# Machine-learning estimates for materials that may not exist

When triclinic Th7ZrGe16 [P-1, No. 2] is calculated with ML-DFT (r2SCAN), the room-temperature resistivity is 64 micro-ohm cm.

We ran ML-DFT (r2SCAN) on trigonal InTiWN2 [P3m1, No. 156] and found that its room-temperature resistivity is 31.9 micro-ohm cm.

When rhombohedral Y2Hf2N3 [R-3m, No. 166] is calculated with ML-DFT (PBEsol), the room-temperature resistivity is 32.0 micro-ohm cm.

We ran ML-DFT (r2SCAN) on EuGa2O4 [Ama2] and found that its room-temperature resistivity is 56 micro-ohm cm.

We ran ML-DFT (r2SCAN) on tetragonal Ti3Ni5B2 [P4/mbm, No. 127] and found that its room-temperature resistivity is 82 micro-ohm cm.

We ran ML-DFT (PBEsol) on rhombohedral Ti3B4N [R-3m, No. 166] and found that its room-temperature resistivity is 9.9 micro-ohm cm.

We ran ML-DFT (PBEsol) on tetragonal Sr2FeSe4 [I4/mmm, No. 139] and found that its room-temperature resistivity is 69 micro-ohm cm.

When monoclinic YRhSi2 [Pm, No. 6] is calculated with ML-DFT (r2SCAN), the room-temperature resistivity is 32.6 micro-ohm cm.